These calculated values have been blurred a little, so none is exact.

Turning to Pt(i) migration in IGZO (InGaZnO4) (P2/m, ordered crystalline, 2+ charge state), the approximate DFT-r2SCAN migration energy along [0 1 0] amounts to 2.19 eV.
Q: What is the approximate DFT-HSE06 E_b for Ga(Hf)⁻ + Ta(Hf)⁰ -> (Ga(Hf)-Ta(Hf))⁻ (positive means attraction) for a nearest-neighbor Ga(Hf)–Ta(Hf) pair in HZO (HfZrO4) (Pc, ordered alloy phase)? A: 0.15 eV.
Density functional theory with approximate r2SCAN (Ansatz, unrelaxed) puts the electron injection barrier shift for an amorphous Ti0.33(Si,Ge)0.67 contact on Si0.5Ge0.5 (sample 2) with the Ge atom at site 3 of layer 1 (coordinated to 1 Ti, 2 Ge and 1 Si) replaced by Se at -0.65 eV.
For a film of tetragonal AgIn5Se8 (001) on tetragonal PZT 50/50 (110) [perovskite (100)], the approximate r2SCAN+rVV10 with HSE06 band edges valence band offset of AgIn5Se8 with respect to Pb2ZrTiO6 is -0.45 eV.
Next is Ru in W at 700 K, where approximate DFT-r2SCAN puts the grain boundary segregation free energy at about -1.29 eV.
In the case of molybdenum ditelluride/gallium(II) sulfide bilayer (remark: this method failed a lab check: barrier for holes), the valence band offset of GaS with respect to MoTe2 from approximate r2SCAN+rVV10 with HSE06 band edges is -1.88 eV.
The approximate r2SCAN+rVV10 with HSE06 band edges number for the valence band offset of LaAlO3 with respect to SrCO3 of a film of rhombohedral lanthanum aluminate (01-12) on orthorhombic strontium carbonate (101) is 1.9 eV.
